Estimated by a model fitted to DFT

Crystal  Space group  Case  Functional  Result
alpha-Al2O3  -  one Sr atom in place of a host Al atom directly beside C occupying one Al site  surrogate HSE06  binding energy of the complex formed via C_Al(-2) + Sr_Al(-1) → C_Al–Sr_Al(-3) 0.34 eV
3C-SiC  F-43m  Sc occupying one C site next to O on the C sublattice  ML-HSE06  charge-neutral pair binding energy 2.27 eV
o-HfO2  Pca21  single Fe interstitial adjacent to a single Li interstitial  surrogate HSE06  binding energy (positive if they attract) (Fe_i(0) + Li_i(+1) → Fe_i–Li_i(+1)) 0.2 eV
c-BAs  -  1NN complex of Se occupying one As site with Cu at a site normally held by B  estimated HSE06  binding energy of the complex formed via Cu_B(-2) + Se_As(+1) → Cu_B–Se_As(-1) 1.63 eV